compound	symmetry	theory	modulus of rigidity (G) [GPa]
TlAu3Rb2	Pmma	ML-r²SCAN	14.4
Ta9Sc7N18	R-3m	ML-r²SCAN	177
CaSb2P	P4mm	ML-r2SCAN+rVV10	24.3
AcTlSe2	R-3m	ML-r2SCAN+rVV10	19.6